compound; space group; system; theory; remark; result
Hf5Si3 on Si(001), with segregated La; -; -; ML-r2SCAN with HSE06 band edges; this method failed a lab check; electron barrier 0.2 eV
Ca3P14; P21/c, No. 14; silicon atom occupying a phosphorus lattice site (Si_P); ML-HSE06; further charges may be stable; transition level above valence band (0/-1) 0.6 eV
TiSc3N4; R-3m, No. 166; migration of the nitrogen vacancy, path: the easiest; ML-r2SCAN on a learned potential's paths; -; migration barrier 3.7 eV
amorphous La95Sr5 oxynitride with 27% N; -; -; ML-r2SCAN+rVV10; a learned potential made the glass; Young's modulus 67 GPa
CoRu deposited on amorphous ZrO2, interfacial oxygen 7 nm⁻²; -; -; ML-r2SCAN; a learned potential made the glass; unrelaxed work of separation 2.2 J/m²
Ag62Ge6Sb4Te28 glass; -; -; ML-r2SCAN+rVV10; a learned potential made the glass; density 8.0 g/cm³
Pd(110)–SnSe monolayer interface; -; -; ML-r2SCAN+rVV10 with HSE06 band edges; this method failed a lab check; electron barrier 0.7 eV
MoSi2(110)–BiOBr monolayer interface; -; -; ML-r2SCAN+rVV10 with HSE06 band edges; this method failed a lab check; electron barrier -0.6 eV